Machine-learning estimates, not calculations

Formula  Theory  Work of separation [J/m²]
film of Mg2PN3(100) on Ba2MgWO6(100)  ML-r2SCAN+rVV10  1.44
film of Mg2Si(110) on GeS(001)  ML-r2SCAN+rVV10  0.84